Estimated by a model fitted to DFT

Task: estimate the ML-r2SCAN+rVV10 result for Im-3m Nb(100) on P4/mmm K2PdCl4(001) (remark: this method failed a lab check: work of separation).
Answer: W_sep 2.19 J/m^2

Q: What does ML-r2SCAN+rVV10 give for PbF4 (001) grown on BeS (100)?
A: The W_sep is 1.63 J/m^2.

Task: estimate the ML-r2SCAN+rVV10 result for Pnnm PtGe2(110) on Fm-3m Al(110).
Answer: W_sep 1.92 J/m^2

Q: What does ML-r2SCAN+rVV10 give for Fm-3m DyH2(110) on P63/mmc Ho(10-10)?
A: The W_sep is 1.64 J/m^2.

Task: estimate the ML-r2SCAN+rVV10 result for Sr2TiO4 (001) grown on CaZnF4 (001).
Answer: W_sep 0.98 J/m^2

Task: estimate the ML-r2SCAN+rVV10 result for LaH2 (111) grown on Er (0001).
Answer: W_sep 1.75 J/m^2

Q: What does ML-r2SCAN+rVV10 give for Au (111) grown on InNbO4 (110) (remark: this method failed a lab check: work of separation)?
A: The W_sep is 0.79 J/m^2.

Task: estimate the ML-r2SCAN+rVV10 result for Pd3B (001) grown on HfB2 (0001).
Answer: W_sep 4.77 J/m^2

Q: What does ML-r2SCAN+rVV10 give for Fd-3m LaMg2(110) on C2/c LiTa3O8(110) (remark: this method failed a lab check: work of separation)?
A: The W_sep is 1.53 J/m^2.

Q: What does ML-r2SCAN+rVV10 give for P-4m2 AlInAs2(100) [zincblende (110)] on Fm-3m GeTe(100)?
A: The W_sep is 0.59 J/m^2.

Task: estimate the ML-r2SCAN+rVV10 result for NbIr3 (100) grown on NaYS2 (10-14) (remark: this method failed a lab check: work of separation).
Answer: W_sep 2.12 J/m^2

Q: What does ML-r2SCAN+rVV10 give for P63/mmc WSe2(0001) on Pnma BaH2(001)?
A: The W_sep is 0.35 J/m^2.

Q: What does ML-r2SCAN+rVV10 give for P-3m1 PtTe2(0001) on R-3m AgScO2(0001) (remark: this method failed a lab check: work of separation)?
A: The W_sep is 1.09 J/m^2.

Task: estimate the ML-r2SCAN+rVV10 result for Cmcm ZrSi2(001) on P6/mmm LaCu2(0001).
Answer: W_sep 2.88 J/m^2

Q: What does ML-r2SCAN+rVV10 give for P63/mmc Co(0001) on I4/mmm TiGa3(101)?
A: The W_sep is 3.51 J/m^2.

Task: estimate the ML-r2SCAN+rVV10 result for I4/mmm HfH2(112) on Fm-3m PbS(100) (remark: this method failed a lab check: work of separation).
Answer: W_sep 1.64 J/m^2

Q: What does ML-r2SCAN+rVV10 give for ZrSi2 (021) grown on Ni3Sn4 (001)?
A: The W_sep is 1.99 J/m^2.

Q: What does ML-r2SCAN+rVV10 give for ScB2 (0001) grown on LaH2 (111)?
A: The W_sep is 3.55 J/m^2.

Q: What does ML-r2SCAN+rVV10 give for LuPd (100) grown on Mg2Sn (111) (remark: this method failed a lab check: work of separation)?
A: The W_sep is 1.73 J/m^2.

Q: What does ML-r2SCAN+rVV10 give for HfB2 (10-11) grown on CuCrO2 (11-20) (remark: this method failed a lab check: work of separation)?
A: The W_sep is 2.17 J/m^2.

Task: estimate the ML-r2SCAN+rVV10 result for P21/m Ir4Si5(001) on Pm-3m LaPb3(100).
Answer: W_sep 2.04 J/m^2

Task: estimate the ML-r2SCAN+rVV10 result for Sc3InN (110) grown on Ti2O3 (0001).
Answer: W_sep 2.5 J/m^2

Task: estimate the ML-r2SCAN+rVV10 result for Cu2ZnSnS4 (100) grown on ZrSe3 (001).
Answer: W_sep 0.19 J/m^2

Q: What does ML-r2SCAN+rVV10 give for Ti8C5 (0001) grown on Ca2Pt3O8 (0001) (remark: this method failed a lab check: work of separation)?
A: The W_sep is 6.33 J/m^2.

Task: estimate the ML-r2SCAN+rVV10 result for Pm-3m PrHg(100) on Immm V3B4(001).
Answer: W_sep 3.06 J/m^2

Q: What does ML-r2SCAN+rVV10 give for Pnma Ru2Si(010) on Ibam Ba2ZnBi2(010) (remark: this method failed a lab check: work of separation)?
A: The W_sep is 1.55 J/m^2.

Task: estimate the ML-r2SCAN+rVV10 result for Ir(001) on YB-ended YB2(11−21) (aluminium diboride structure) (remark: this method has passed no lab check, and failed one on pairs that react).
Answer: W_sep 5.07 J/m^2

Q: What does ML-r2SCAN+rVV10 give for the K (110)/rock salt-structured TaC (110) interface (remark: this method has passed no lab check, and failed one on pairs that react)?
A: The W_sep is 1.33 J/m^2.

Q: What does ML-r2SCAN+rVV10 give for Fm-3m Rb2SnCl6(100) on R-3c ScBO3(10-14)?
A: The W_sep is 0.25 J/m^2.

Task: estimate the ML-r2SCAN+rVV10 result for IrGe4 (10-10) grown on Ta2Ni (101).
Answer: W_sep 4.28 J/m^2

Task: estimate the ML-r2SCAN+rVV10 result for Hf3Ge2 (100) grown on V6Si5 (010).
Answer: W_sep 3.58 J/m^2

Q: What does ML-r2SCAN+rVV10 give for Fm-3m ThN(100) on Fm-3m ScS(100)?
A: The W_sep is 2.28 J/m^2.